About these data: all values are estimated by a machine-learned model of the named method and are neither calculated nor measured. Some random noise has been added.

Note that the ML-estimated HSE06 pair binding energy (energy of the isolated neutral defects minus that of the neutral pair) for SiGe (F-43m) with one Zr atom in place of a host Ge atom sitting right next to one Re atom in place of a host Ge atom is 0.6 eV.
For a vacancy on the Ge sublattice directly beside Al on the Si sublattice in SiGe, ordered as zinc blende (the real alloy is random), the pair stabilization energy (energy saved by combining two neutral defects into a neutral complex) expected from ML-estimated HSE06 is 1.1 eV.
Estimated binding energy (energy released when two neutral defects form a neutral pair) for the nearest-neighbour configuration of La on the Si sublattice and an extra F atom between lattice sites in SiGe, ordered as zinc blende (the real alloy is random) (ML-estimated HSE06): about 1.6 eV.
In the case of the O interstitial added to a vacancy decorated with one Sn on adjacent substitutional sites in Ge, the interstitial binding energy (relative to the existing neutral cluster and a distant neutral interstitial, positive if bound) from ML-estimated HSE06 is about 1.47 eV.
Note on the complex formed when the B interstitial joins the vacancy-centred Te2V cluster in silicon: trap binding energy (last interstitial only, all species neutral, positive if trapped) with ML-estimated HSE06 is 4.2 eV.
ML-estimated HSE06 | the defect in Si (Fd-3m) made by adding an extra F atom between lattice sites to the S2V cluster | capture energy (drop in energy on adding one neutral interstitial to the neutral cluster) | 2.76 eV
The short answer is that the ML-estimated HSE06 neutral complex binding energy for the Li_i defect next to Na occupying one Ge site in SiGe (F-43m) is 2.3 eV.
